The following values are all machine-learning estimates of the named functional's results, rather than calculations or measurements. Some random noise has been added.

The surrogate HSE result for the pairing energy (isolated neutral defects minus neutral pair, positive if bound) of Al on the Mo sublattice paired with a single Se atom replacing S at nearest-neighbour distance in 1L MoS2 is 0.5 eV.
We consider zirconium replacing hafnium paired with niobium replacing hafnium (Zr_Hf–Nb_Hf) in ferroelectric orthorhombic HfO2, for which the surrogate HSE E_bind (positive means attraction) for neutral defects is 0.85 eV.
Note on substitutional Zn on the Mo site adjacent to an extra Fe atom on the monolayer in 1L MoSe2: defect-pair binding energy (all species neutral, positive for attraction) with surrogate HSE is about 3.2 eV.
The table lists the surrogate HSE pair binding energy (energy released on pairing) for neutral pair from neutral constituents for the Mn_Hf–H_i pair in ferroelectric orthorhombic hafnium oxide as 5.47 eV.
Using surrogate HSE, we find that the binding energy (positive if they attract) (between neutral defects) for a nearest-neighbor Be_Ge–Zr_i pair in rutile GeO2 is 8.6 eV.
Note on a single Re atom replacing W directly beside the N adatom in 1L WS2: binding energy (energy released when two neutral defects form a neutral pair) with surrogate HSE is about 0.4 eV.
For the Pd-Cr pair (Pd<sub>i</sub>–Cr<sub>Be</sub>) in wurtzite BeO, the pair binding energy (neutral defects, positive means attraction) expected from surrogate HSE is 1.8 eV.
Method: surrogate HSE; property: pair binding energy for neutral defects (positive if bound); structure: the F<sub>i</sub>–H<sub>O</sub> complex in rhombohedral lanthanum aluminate (R-3c); value: about 2.6 eV.
Entry for substitutional Br on the Sb site adjacent to B in an interstitial position in zinc-blende gallium antimonide (#216): surrogate HSE binding energy (positive if they attract) (between neutral defects) = about 1.8 eV.
Property: binding energy (positive if they attract) (between neutral defects); system: $\mathrm{V_{Sn}}$-$\mathrm{Be_{Sn}}$ in rutile SnO$_{2}$; surrogate HSE value: 2.1 eV.
Method: surrogate HSE; property: binding energy (positive if they attract) (between neutral defects); structure: the oxygen self-interstitial adjacent to tin replacing germanium in rutile germanium dioxide (P4$_2$/mnm, no. 136); value: 0.33 eV.
Result for a W interstitial neighboring a Na interstitial in wurtzite beryllium oxide, surrogate HSE level, complex binding energy for neutral defects (positive means attraction): about 1.1 eV.
What does surrogate HSE give for the association energy for neutral pair from neutral constituents (positive = bound) of Si on O's site next to interstitial Cl in monoclinic ZrO2 (P21/c)? 3.2 eV.
For the cobalt-cadmium pair (Co_Ga–Cd_Ga) in zinc-blende gallium(III) antimonide (F-43m), the surrogate HSE association energy (neutral defects, isolated defects minus complex) is 0.6 eV.
Question: For Ti-site Ba next to a Sr vacancy in tetragonal SrTiO3 (I4/mcm, tetragonal), what is the binding energy (positive if they attract) (between neutral defects) in surrogate HSE? Answer: 1.7 eV.
With surrogate HSE, the binding energy (positive if they attract) (between neutral defects) for the manganese-nitrogen pair (Mn_Si–N_O) in zircon-type hafnium(IV) silicate is 2.18 eV.
For the first-neighbour pair formed by a single O adatom and a single Pt adatom in 1L MoTe2, the binding energy (drop in energy from two distant neutral defects to one neutral pair) expected from surrogate HSE is 0.9 eV.
Evaluating the association energy (energy cost of separating the pair) for neutral defects for C on Zn's site next to In on Zn's site in zinc-blende ZnSe (F-43m) with surrogate HSE gives 0.9 eV.
